Estimated by a model fitted to DFT

[estimated r2SCAN+rVV10] C2/m Y2Si2O7(010) with a Cmcm CaAg(010) overlayer (remark: this method failed a lab check: work of separation): work of separation per unit area = 1.08 J/m²
[estimated r2SCAN+rVV10] P21/m V2O5(001) on Cmcm KCuO2(110): work of separation per unit area = 0.49 J/m²
[estimated r2SCAN+rVV10] F-43m ScPtSb(100) with a Fm-3m Cu(100) overlayer (remark: this method failed a lab check: work of separation): work of separation per unit area = 2.1 J/m²
[estimated r2SCAN+rVV10] Pbca ZnSb(010) with a P63/mmc Ti2GaN(0001) overlayer (remark: this method failed a lab check: work of separation): work of separation per unit area = 2.87 J/m²
[estimated r2SCAN+rVV10] R-3m AgInO2(01-12) with a Pn-3m Ag2O(110) overlayer: work of separation per unit area = 1.34 J/m²
[estimated r2SCAN+rVV10] I4/mcm CsN3(112) with a P63/mmc MoTe2(0001) overlayer: work of separation per unit area = 0.23 J/m²
[estimated r2SCAN+rVV10] Fm-3m CoSi2(111) with a Pm-3m HoHg(111) overlayer: work of separation per unit area = 2.8 J/m²
[estimated r2SCAN+rVV10] La(001) coating on MoO2(100) (tugarinovite type) (remark: this method has passed no lab check, and failed one on pairs that react): interface separation energy = 2.86 J/m²
[estimated r2SCAN+rVV10] Pm-3n V3Si(100) with a Pnma SrRuO3(100) overlayer: work of separation per unit area = 3.56 J/m²
[estimated r2SCAN+rVV10] R-3m KDyS2(10-14) with an I4/mcm CuAl2(211) overlayer (remark: this method failed a lab check: work of separation): work of separation per unit area = 0.92 J/m²
[estimated r2SCAN+rVV10] Pd(001) coating on Li2O(111) (antifluorite type) (remark: this method failed a lab check: a work of adhesion's change between two substrates): interface separation energy = 0.99 J/m²
[estimated r2SCAN+rVV10] Pm-3n Mo3Si(100) with a P6/mmm TiB2(10-12) overlayer: work of separation per unit area = 4.41 J/m²
[estimated r2SCAN+rVV10] Fm-3m RbBr(100) with a Fm-3m HfC(100) overlayer (remark: this method failed a lab check: work of separation): work of separation per unit area = 0.32 J/m²
[estimated r2SCAN+rVV10] I-42d MgGeAs2(110) with a P6/mmm SrPd5(10-10) overlayer (remark: this method failed a lab check: work of separation): work of separation per unit area = 2.92 J/m²
[estimated r2SCAN+rVV10] Im-3m Li(100) on Cmc21 Gd3GaO6(110) (remark: this method failed a lab check: work of separation): work of separation per unit area = 1.24 J/m²
[estimated r2SCAN+rVV10] Pm-3m Fe4N(100) on Pnma PdGe(011): work of separation per unit area = 3.21 J/m²